These calculated values have been blurred a little, so none is exact.

With exchange and correlation described by approximate HSE06, the transition level below conduction band (-2/-3) for V_{In} in indium(III) phosphide (remark: v_In can rearrange into a lower defect) is about 0.30 eV.
This section concerns vacancy-assisted diffusion of substitutional Ni on Ta sites in tantalum metal (Im-3m, cubic, bcc), whose activation energy of diffusion in approximate r²SCAN is about 4.30 eV.
What does approximate HSE06 give for the binding energy (positive if they attract) (Fermi level at the valence band's top) of the (V_{Al}–Zn_{Al}) defect complex in aluminum nitride (remark: Zn_Al–v_Al(+1) can rearrange into a lower defect; Zn_Al–v_Al can rearrange into a lower defect; v_Al can rearrange into a lower defect)? about 0.08 eV.
Turning to a Σ3 (110) twist grain boundary in Cu with C at interstitial site 1, the approximate r2SCAN (Ansatz, on a learned potential's structure, mesh ang: 32) segregation energy per defect amounts to -0.49 eV.
Evaluating the transition level above valence band (+2/0) for the (O_{i}–Zr_{Hf}) defect complex in polar orthorhombic hafnium dioxide (Pca21, orthorhombic) (remark: the host may rearrange around Zr_Hf–O_i(+2)) with approximate PBE0 gives 1.0 eV.
Turning to substitutional Sb on Ge or Si sites at the Ge/Si0.25Ge0.75(001) interface (incorporated dose: 1.59x10^14 at/cm2) (remark: the alloy is an ordered stand-in), the approximate r²SCAN segregation energy (from the interior of Ge) amounts to 0.0 eV.
Approximate r2SCAN+rVV10 with HSE06 band edges predicts the valence offset (film less substrate) for Fdd2 PtF4(010) with a R-3c TeO3(01-12) overlayer to be -1.74 eV.
